## Ni3P2O8 (P1)
ML-r²SCAN results
distance to the next valence band of its spin: 0.080 eV

## VRb2F5 (Immm)
ML-r2SCAN+U results
distance to the next valence band of its spin: 0.069 eV